Rough figures, taken from calculations and perturbed at random

approximate HSE06 predicts that the P-on-Si substitution adjacent to one P atom in place of a host Si atom in zircon, ZrSiO4 has a transition level below conduction band (0/-2) of 0.75 eV.
approximate r2SCAN predicts that the N interstitial, q = 0 in bulk 2H-MoS2 (unpaired electrons: 1) has a rate-limiting migration barrier (within the (0 0 1) plane) of 2.6 eV.
approximate HSE06 gives a nearest-neighbor pair of substitutional Ta on the Zr sublattice and Ga replacing a Zr atom in monoclinic ZrO2 (remark: some electrons of Ga_Zr–Ta_Zr(-3) may be the host's own) a ε(-1/-3) referenced to the valence band edge of 5.63 eV.
approximate HSE06 gives substitutional Ta on the Hf site adjacent to Sc substituting for Hf in HfZrO4 [Pc] (an ordered alloy) a binding energy for Sc_Hf(-1) + Ta_Hf(0) → Sc_Hf–Ta_Hf(-1) of 0.34 eV.
approximate HSE06 predicts that a Ca atom occupying a Ga site next to a Sc atom occupying a Ga site in wurtzite GaN [P63mc] has an energy lowering upon pairing, Ca_Ga(0) + Sc_Ga(0) → Ca_Ga–Sc_Ga(0) of 0.12 eV.
approximate HSE06 predicts that a missing sulfur atom beside nitrogen at a sulfur site in 2H-WS2 has an energy lowering upon pairing, N_S(0) + v_S(0) → N_S–v_S(0) of 0.72 eV.
approximate HSE06 predicts that the Al_Si-Al_Si pair in diamond cubic Si [Fd-3m] has a transition level above valence band (-1/-2) of 0.97 eV.
approximate HSE06 predicts that the Mg_Si-C_i pair in 4H-SiC [P63mc] (remark: Mg_Si–C_i can rearrange into a lower defect) has a binding energy (positive if they attract) (Mg_Si(-2) + C_i(0) → Mg_Si–C_i(-2)) of 0.83 eV.
approximate HSE06 predicts that an empty O lattice site in the first coordination shell of Zr at a site normally held by Ga in β-Ga2O3 has a binding energy (positive if they attract) (Zr_Ga(+1) + v_O(0) → Zr_Ga–v_O(+1)) of -0.56 eV.
approximate HSE06 predicts that the S_C substitutional defect as a nearest neighbour of O at a site normally held by C in cubic diamond (C) (remark: O_C–S_C(-2) has rearranged away from the named sites) has a binding energy (positive if they attract) (O_C(-2) + S_C(0) → O_C–S_C(-2)) of 5.82 eV.
approximate HSE06 gives the Mg_Zn-O_i pair in InGaZnO4 [P2/m] (an ordered alloy) an energy lowering upon pairing, Mg_Zn(0) + O_i(-2) → Mg_Zn–O_i(-2) of 0.3 eV.
approximate HSE06 gives Zr interstitial with charge +1 in zinc-blende GaP (unpaired electrons: 3) (remark: If the spin changes on the way, to 1 unpaired electrons, the barrier in r2SCAN could be as low as 1.49 eV; If the spin changes on the way, to 1 unpaired electrons, the barrier in HSE06 could be as low as 1.59 eV) a migration energy (in all three dimensions) of 2.37 eV.
approximate r2SCAN gives interstitial Fe atoms [0] in Si3N4 [P63/m] (β-phase, unpaired electrons: 2) a migration barrier (along [0 0 1]) of 0.9 eV.
approximate r2SCAN predicts that Li_Zn with a neighbouring V_Zn in the -3 charge state in wurtzite ZnO (remark: The guest and the vacancy have formal charges of one sign, so they may repel, and be kept together only by the definition) has a migration barrier (within the (0 0 1) plane) of 1.28 eV.
approximate r2SCAN gives interstitially diffusing Fe in the +2 charge state in zinc-blende InP (unpaired electrons: 4) a rate-limiting migration barrier (in all three dimensions) of 0.94 eV.
approximate HSE06 gives one S atom in place of a host O atom as a nearest neighbour of Ca occupying one Hf site in monoclinic HfO2 a reaction energy gain for Ca_Hf(-2) + S_O(0) → Ca_Hf–S_O(-2) of 0.12 eV.